Estimated by a model fitted to DFT

compound	method	remark	W_sep [J/m2]
CoAl(110) deposited on Pt-ended PtCoO2(0001) (delafossite structure)	ML-predicted r²SCAN+rVV10	this method has passed no lab check, and failed one on pairs that react	5.69
NaMgF3(101) on top of ZnAs(100)	ML-predicted r²SCAN+rVV10	-	0.41
SrTiO3(110) on top of BeF2(10-11)	ML-predicted r²SCAN+rVV10	-	1.21
In(110) on top of As(0001)	ML-predicted r²SCAN+rVV10	-	0.5
Pmc21 AlInN2(110) [wurtzite (10-10)] on P63/mmc WS2(0001)	ML-predicted r²SCAN+rVV10	-	0.66
PrHg(111) on top of NbSe2(0001)	ML-predicted r²SCAN+rVV10	-	1.79
Ce(111) deposited on BaWO4(101) (scheelite structure)	ML-predicted r²SCAN+rVV10	this method failed a lab check: a work of adhesion's change between two substrates	0.84
SnO2(110) on top of MgSb2O6(001)	ML-predicted r²SCAN+rVV10	-	1.71
Im-3m W(110) on Fm-3m Rh2P(111)	ML-predicted r²SCAN+rVV10	-	3.83
P6/mmm YCu5(10-10) on Fm-3m Rh(110)	ML-predicted r²SCAN+rVV10	-	4.25
Ca(001) deposited on Mo2C(110) (ζ-Fe2N structure)	ML-predicted r²SCAN+rVV10	this method has passed no lab check, and failed one on pairs that react	2.46
P4/mmm PdHg(101) on C2/m AlNbO4(20-1)	ML-predicted r²SCAN+rVV10	this method failed a lab check: work of separation	0.41
FePt(101) on top of TaSi2(0001)	ML-predicted r²SCAN+rVV10	-	4.52
hexagonal Si3N4(10-10) on top of SrTa2O6(100)	ML-predicted r²SCAN+rVV10	-	1.92
Cmcm ScGe2(010) on P63/mmc SrAgP(0001)	ML-predicted r²SCAN+rVV10	this method failed a lab check: work of separation	1.54
cubic TaN(100) on top of Sr2Ge(100)	ML-predicted r²SCAN+rVV10	this method failed a lab check: work of separation	0.76